Approximate values from a learned model.

| Compound | Space group | System | Theory | Result |
|---|---|---|---|---|
| CuBa₂O₃ (copper barium oxide) | Imm2 | (0 1 0) facet | ML-r2SCAN | adsorption energy of CH3 by r2SCAN 0.6 eV |
| SrPa2Se6 | C2/m | - | ML-HSE06 | predicted band gap 2.3 eV |
| HfGe₂ on a GaAs(100) substrate | - | - | ML-r2SCAN | interface energy 0.2 J/m² |
| VMnRuIr | F-43m | (311) surface | ML-r2SCAN | surface energy 2.9 J/m2 |